# Predictions of a model fitted to DFT for possibly hypothetical materials (not first-principles results)

We ran ML-r2SCAN+rVV10 on the (110) surface of Br4 Cl4 Ge1 K2 Zn1 [Cmc21, #36] and found that its ionization potential (IP) is 6.92 eV.
We ran ML-r2SCAN on the (101) surface of calcium tellurite [Pnma, #62] and found that its ionization potential (IP) is 5.64 eV.
We ran ML-r2SCAN+rVV10 on the (001) surface of Cd1 Fr42 S7 Te15 [P21, #4] and found that its ionization potential (IP) is 2.61 eV.
We ran ML-r2SCAN on the (110) surface of Ba5 Ge4 O21 Y8 [I4/m, #87] and found that its ionization potential (IP) is 3.61 eV.
We ran ML-r2SCAN+rVV10 on the (001) surface of Cu1 Gd3 O6 [Cmmm, #65] and found that its ionization potential (IP) is 5.77 eV.
When the (110) surface of Fe1 O7 Sb1 Sr3 [I4mm, #107] is calculated with ML-r2SCAN+U+rVV10, the ionization potential (IP) is 5.56 eV.
We ran ML-r2SCAN on the (001) surface of Cu3 S2 Tl1 [C2/m, #12] and found that its ionization potential (IP) is 3.44 eV.
When the (101) surface of Pt1 Se1 [P42/mmc, #131] is calculated with ML-r2SCAN, the ionization potential (IP) is 5.50 eV.